ReTcTe$_{4}$ (P$\bar{1}$), Te$_\text{Re}$ center by ML-r2SCAN+rVV10 with HSE06 band edges (remark: further charges may be stable) -> charge-state transition level (+1/0) referenced to the VBM 0.3 eV